Machine-learning estimates, not calculations

We ran estimated r2SCAN+rVV10 on β-KBiS2(10-14) with a cubic LaNi2(110) overlayer (remark: this method failed a lab check: work of separation) and found that its work of separation is 2 J m⁻².

When β-TeO3(10-11) with a hexagonal BeO(11-20) overlayer is calculated with estimated r2SCAN+rVV10, the work of separation is 1.1 J m⁻².

We ran estimated r2SCAN+rVV10 on the interface between La(111) and MgWO4(−111) (wolframite type) (remark: this method failed a lab check: a work of adhesion's change between two substrates) and found that its work of separation is 1.7 J m⁻².

We ran estimated r2SCAN+rVV10 on hexagonal Li3As(10-10) with a rhombohedral KLuS2(10-14) overlayer and found that its work of separation is 0.6 J m⁻².

We ran estimated r2SCAN+rVV10 on P-3m1 Ag2F(10-10) on Pnma YF3(010) (remark: this method failed a lab check: work of separation) and found that its work of separation is 0.6 J m⁻².

We ran estimated r2SCAN+rVV10 on 4H-CdBr2(0001) with a cubic Mo3Si(111) overlayer (remark: this method failed a lab check: work of separation) and found that its work of separation is 0.9 J m⁻².

We ran estimated r2SCAN+rVV10 on orthorhombic ThSe2(001) with a tetragonal TiAl3(001) overlayer (remark: this method failed a lab check: work of separation) and found that its work of separation is 1.7 J m⁻².